Estimates, from a fitted model

Columns: ML-estimated Debye temperature θ_D [K]; ML-estimated thermal conductivity k [W/mK]; ML-estimated formation enthalpy [eV/atom]; ML-estimated bulk modulus [gigapascals]; ML-estimated Young modulus [GPa]
EuLu2TiO6 = 400 2.56 -3.69 158 196
SrYb6Y2NiO14 = 410 2.45 -3.49 151 183
TiCoNiPt = 400 25.4 -0.52 217 265
MnNi2S4 = 350 4.13 -0.58 80 94
Ta2V1.64Si2.36 = 470 15.3 -0.61 211 320
Co0.55Cu1.45Zn11 = 340 48.6 -0.10 100 126
CrCu2S4 = 260 3.32 -0.48 33.8 47.1
Dy5Co2B6 (#166) = 410 4.56 -0.57 131 193